These calculated values have been blurred a little, so none is exact.

The predicted valence band discontinuity ΔE_v (positive if higher in AlP) for the interface of AlP with In0.0625Al0.375Ga0.5625As0.1875P0.8125, pseudomorphic on AlP0.75Sb0.25(001), using approximate HSE06 with spin–orbit coupling, is about -0.27 eV.
In approximate HSE06 with spin–orbit coupling, the valence band discontinuity ΔE_v (positive if higher in Al0.625Ga0.375As) associated with the interface of Ga0.375Al0.625As with Al0.25In0.75P, pseudomorphic on GaAs(001) is 0.14 eV.
For the interface of MgSe0.0625S0.9375 with Mg0.75Hg0.25S, pseudomorphic on GaAs(001), approximate HSE06 with spin–orbit coupling gives the valence band discontinuity ΔE_v (positive if higher in MgS0.9375Se0.0625) as about -0.4 eV.
In the approximate HSE06 with spin–orbit coupling description of InAs/Al0.3125Ga0.6875As0.0625Sb0.9375 on InAs(001), the valence band discontinuity ΔE_v (positive if higher in InAs) is -0.39 eV.
Approximate dielectric-dependent hybrid with spin–orbit coupling predicts the valence band discontinuity ΔE_v (positive if higher in Sr0.5Ca0.5HfO3) for Sr0.5Ca0.5HfO3/SrHfO3 on BaTiO3(001) to be 0.2 eV.
Result for the interface of Ga0.875Al0.125P with GaP0.4375As0.5625, pseudomorphic on Al0.125Ga0.875P(001), approximate HSE06 with spin–orbit coupling level, valence band discontinuity ΔE_v (positive if higher in Al0.125Ga0.875P): -0.5 eV.
For the interface of Hg0.375Zn0.625S0.3125Se0.6875 with InP, pseudomorphic on InP(110), approximate HSE06 with spin–orbit coupling gives the valence band discontinuity ΔE_v (positive if higher in Hg0.375Zn0.625S0.3125Se0.6875) as about -0.3 eV.
Approximate HSE06 with spin–orbit coupling | the interface of Ga0.75Al0.25N with GaN, pseudomorphic on Mg0.125Zn0.875O(0001) (remark: this method failed a lab check: barrier for holes) | valence band discontinuity ΔE_v (positive if higher in Al0.25Ga0.75N) | -0.1 eV
For Ba0.5Pb0.5HfO3/YIn0.5Lu0.5O3 on PbSnO3(001), the valence band discontinuity ΔE_v (positive if higher in Ba0.5Pb0.5HfO3) at the approximate dielectric-dependent hybrid with spin–orbit coupling level of theory is 0.10 eV.
